| crystal | space group | method | predicted band gap E_g [eV] |
|---|---|---|---|
| Sr2AlSbS5 | Cmc21 | ML-HSE | 2.3 |
| CuZr2S4 | Fd-3m | ML-HSE | 0.0 |